Estimates, from a fitted model

For each compound: ML-estimated bulk modulus K [GPa]; ML-estimated coefficient of thermal expansion [10⁻⁶ K⁻¹]; ML-estimated volume per atom [Å³/atom]
LaCo₃C₁₅N₉F₁₅ = 14 20.2 15.89
FeZn₂H₆ = 73 22.4 7.32
Ba₂FeH₆ = 42 15.0 13.59
Sm₀.₉₇Gd₀.₀₃ = 37 12.4 33.3
Cs2SeBr6 (Fm-3m) = 14 42.6 34.1
chromium diselenide (CrSe₂) = 43 11.1 19.73
Hf0.034Mo0.816B1.95C0.05 = 280 6.4 8.58
Fe₃WN₄ = 200 9.5 10.68
K₃ScF₆ = 36 25.8 17.24
ZnC₀.₉₂Si₀.₀₈O₃ = 130 12.2 9.46
Ag₂ScSmV₂ = 80 12.3 19.67
Bi₂TeO (No. 12) = 56 18.2 25.2
H5F7 = 8.0 37.4 10.29
Mo₅H₃ = 250 8.0 10.29
CeV₃B = 120 7.2 15.42
Yb₀.₉₅Mn₀.₀₄₅Li₀.₀₀₀₃Mg₀.₀₀₄₇CO₃ = 110 9.3 12.01
Eu₂Os₂O₇ = 200 6.0 12.30
Li₃ReO₅ = 69 21.5 9.86
InCrAs₃ = 64 11.3 20.8
KMgVH2O5 = 44 17.3 11.99
Ho₆Zr₉GeO₂₉ = 180 7.8 12.48
Nb₀.₇Ru₀.₃B = 290 6.9 10.78
Mn(BrO₃)₂ = 21 34.2 15.12
In₀.₅₃₉Nb₂.₄Ta₀.₆Te₄ = 73 11.1 24.9
Co2.93Ni0.07O4 = 220 8.9 9.41
rubidium tetrafluorobromate (RbBrF₄) = 15 47.1 18.88
ErYbO3 = 160 8.1 13.48
cadmium monochloride (CdCl) = 23 39.7 25.8
Er2Pd12As7 = 140 14.2 16.28
germanium monoxide (GeO) (No. 62) = 44 13.9 15.01
Eu₂FeF₆ = 70 15.6 14.58
MgCu₃ = 100 18.5 13.37